A substitutional Ce impurity at the In site (Ce_In) in monoclinic AgInTeS (space group No. 9) was studied in ML-DD-RSH-CAM (remark: further charges may be stable), where its (+/0) charge transition level above the VBM equals 0.25 eV.
Within ML-r2SCAN+rVV10, cubic GeTe(110) with a SiC(111)B (F-43m) overlayer (remark: this method failed a lab check) is found to have a work of separation of 2.16 J m-2.
triclinic CsNa2PO4 (space group No. 2) was studied in ML-r2SCAN+rVV10, where its average electron effective mass equals 0.46 mₑ.
Within ML-r2SCAN meta-GGA, monoclinic Ca2YPaN4 (space group No. 10) is found to have an effective mass of holes of 0.96 mₑ.